Learned estimates of DFT results for possibly hypothetical materials.

formula, symmetry, method, absorption of a small sphere in water (700 to 1350 nm) [μm²/μm³]
Ni9ZnSb2, P4/mmm, ML-r²SCAN, 2.84
Pd2YTe3, "P2_1/m, monoclinic", ML-r²SCAN+rVV10, 10.5
VInLi2, "I-4m2, tetragonal", ML-r²SCAN, 5.60
Ir9InAl2, "P4/mmm, tetragonal", ML-r²SCAN, 3.57
LaTl6IrPt4, "Pnma, orthorhombic", ML-r²SCAN, 4.77
Pd3AsH6, "Cmmm, orthorhombic", ML-r²SCAN, 8.59
Be4AuSn8, P4/m, ML-r²SCAN, 2.16
AgIn4Ga, "I4/mcm, tetragonal", ML-r²SCAN, 1.39
ScNiAg, "C2/m, monoclinic", ML-r²SCAN, 6.38
CaNi2NAs, "I4mm, tetragonal", ML-r²SCAN, 9.6
Zn6Ag5Ga, "Cmmm, orthorhombic", ML-r²SCAN, 2.13
Ba3Ir2Cu2Si4, P2, ML-r²SCAN, 6.39
CaZr3, "P6_3/mmc, hexagonal", ML-r²SCAN, 4.53
Mg2CrSnPd6Pt2, "P2/m, monoclinic", ML-r²SCAN, 4.12
NbP2, I41/amd, ML-r²SCAN, 3.62
IrCu4Ag, F-43m, ML-r²SCAN, 3.79